Calculated results with some random noise added

{"compound": "Ga2O3", "system": "Cu(i) in charge state +2, β-phase, unpaired electrons: 1", "method": "approximate r2SCAN", "kinetic barrier to long-range diffusion (along [0 1 0]) [eV]": 0.13}
{"compound": "diamond-cubic Ge", "space_group": "Fd-3m", "system": "C in place of one Ge atom next to substitutional P on the Ge sublattice", "method": "approximate HSE06", "binding energy (positive if they attract) (C_Ge(0) + P_Ge(+1) → C_Ge–P_Ge(+1)) [eV]": -0.09}
{"compound": "zinc-blende CdTe", "system": "nearest-neighbor pair of As in place of one Te atom and As on the Te site", "method": "approximate HSE06", "remark": "a lower state of As_Te–As_Te(+1) may be missing", "ε(+2/+1) referenced to the valence band edge [eV]": 0.18}
{"compound": "zinc-blende SiGe", "space_group": "F-43m", "system": "V_Ge defect with the F interstitial as its nearest neighbour, an ordered alloy", "method": "approximate HSE06", "remark": "v_Ge–F_i(0) can rearrange into a lower defect; v_Ge–F_i can rearrange into a lower defect; v_Ge(0) can rearrange into a lower defect; F_i can rearrange into a lower defect", "charge-neutral pair binding energy [eV]": 2.48}
{"compound": "Au", "space_group": "Fm-3m", "system": "Ge_Au + V_Au complex, fcc", "method": "approximate r2SCAN", "energy barrier for diffusion (excluding formation) (in all three dimensions) [eV]": 0.04}
{"compound": "zinc-blende InP", "system": "Sn on In's site next to a vacancy of In", "method": "approximate HSE06", "remark": "Sn_In–v_In can rearrange into a lower defect; v_In can rearrange into a lower defect", "binding energy (attraction positive) for Sn_In(+1) + v_In(-2) → Sn_In–v_In(-1) [eV]": 0.67}
{"compound": "BN", "system": "interstitial Ge atoms, q = +2, hexagonal", "method": "approximate HSE06", "kinetic barrier to long-range diffusion (within the (0 0 1) plane) [eV]": 0.65}
{"compound": "crystalline InGaZnO4, with Ga and Zn ordered in rows", "system": "Al on Ga's site next to Sn on In's site", "method": "approximate HSE06", "binding energy with pair and constituents neutral [eV]": -0.16}
{"compound": "bulk 2H-MoS2", "system": "complex of C at a S site and a Ti_Mo substitution", "method": "approximate HSE06", "energy of the -1/-2 transition above the valence band top [eV]": 1.25}
{"compound": "monoclinic HfO2", "system": "Y at a site normally held by Hf with a single N atom replacing O as its nearest neighbour", "method": "approximate HSE06", "remark": "the host may rearrange around N_O–Y_Hf(+2); the host may rearrange around N_O–Y_Hf(+1)", "transition level above valence band (+2/+1) [eV]": 1.46}
{"compound": "low quartz (SiO2)", "system": "C_O-Sn_Si complex", "method": "approximate HSE06", "remark": "C_O–Sn_Si(-2) has rearranged away from the named sites", "-1/-2 level, VBM-referenced [eV]": 5.75}
{"compound": "β-Si3N4", "system": "Al_Si-Mg_Si pair", "method": "approximate HSE06", "binding energy for Al_Si(-1) + Mg_Si(-1) → Al_Si–Mg_Si(-2) [eV]": -0.4}
{"compound": "bixbyite In2O3", "space_group": "Ia-3", "system": "interstitial F", "method": "approximate HSE06", "remark": "F_i(+1) can rearrange into a lower defect; F_i can rearrange into a lower defect", "thermodynamic charge transition level (+1/0) from the valence band [eV]": -0.04}
{"compound": "quartz-type GeO2", "system": "nearest-neighbour pair of Y substituting for Ge and Y at a site normally held by Ge", "method": "approximate HSE06", "remark": "Y_Ge–Y_Ge(-2) has rearranged away from the named sites; Y_Ge can rearrange into a lower defect", "reaction energy gain for Y_Ge(-1) + Y_Ge(-1) → Y_Ge–Y_Ge(-2) [eV]": 0.73}
{"compound": "diamond", "system": "silicon atom occupying a carbon site beside arsenic on the carbon site", "method": "approximate HSE06", "complex binding energy, As_C(+1) + Si_C(0) → As_C–Si_C(+1) [eV]": -2.02}
{"compound": "rock-salt MgO", "system": "P(i) [-1]", "method": "approximate HSE06", "activation energy for migration (in all three dimensions) [eV]": 1.24}